According to ML-r²SCAN, orthorhombic Y3K5AsS9 in Cmmm, no. 65 has an ε_2 at 1.25 eV excluding the intraband (Drude) term of 0.456. At the ML-r²SCAN level, H21C18N7O12 in P312 shows a valence-band Fröhlich constant of 7.0. At the ML-r²SCAN+U and HSE06 level, tetragonal CoCa2Si2O7 in P-42_1m, no. 113 shows a magnitude of the hydrostatic piezoelectric coefficient d_h of 0.00 pC/N. At the ML-r²SCAN level, orthorhombic PdIr3Sc4 in Pmm2, no. 25 (remark: probably metallic, and in good metals electrons carry most of the heat) shows a κ_L,min of 0.744 W/m-K.